About these data: all values are estimated by a machine-learned model of the named method and are neither calculated nor measured. Some random noise has been added.

The ML-predicted r2SCAN+rVV10 functional places the work of separation after relaxation for rutile-type IrO2(100) coated with Ag(001), with an amount of B equivalent to 1 ML at the boundary (remark: this method has passed no lab check, and failed one on pairs that react) at 2.1 J/m².
The short answer is that the ML-predicted r2SCAN+rVV10 work of adhesion (energy per area to part the interface into relaxed surfaces, leaving the impurity where the energy is lower) for Y(0001)/β-YF3-type YF3(010) with a sheet density of 1.8e14 F atoms per cm² between film and substrate (remark: this method failed a lab check: a work of adhesion's change between two substrates) is 0.89 J/m2.
The ML-predicted r2SCAN result for the relaxed separation energy per unit area of the Al3Sc(111)-on-B-ended HfB2(0001) (aluminium diboride structure) interface carrying 0.38 ML of O (remark: not checked against measurements) is 1.4 J/m².
For rutile-type IrO2(110) coated with Au(111), with 1.0e15 atoms/cm² of S at the boundary (remark: this method has passed no lab check, and failed one on pairs that react), ML-predicted r2SCAN+rVV10 gives the separation energy per unit area (after relaxation, impurity kept on the side that minimizes the energy) as 1.13 J/m2.
The table lists the ML-predicted r2SCAN+rVV10 relaxed work of separation (impurity left on the energetically preferred surface) for Mo(110) on Sc2O3(110) (bixbyite structure) with S at an areal density of 2.9 nm^-2 where the two meet (remark: this method failed a lab check: a work of adhesion's change between two substrates) as about 1.04 J/m².
Checked the ML-predicted r2SCAN impurity-modified work of separation for the Bi(0001)/MgB-ended aluminium diboride-type MgB2(10-14) boundary decorated with Mg at a coverage of 1.00 ML (remark: not checked against measurements) and got about 1.0 J/m2.
